Surrogate-model predictions for real and hypothetical materials (not first-principles results)

Compound	Method	Remark	Interface separation energy [J m⁻²]
P-31m SrSb2O6(10-12) on P42/mnm GeO2(100)	ML-r2SCAN+rVV10	this method failed a lab check	0.93
B3 AlSb(100)/rhombohedral GeSb$_2$Te$_4$(0001) interface	ML-r2SCAN+rVV10	this method failed a lab check	0.40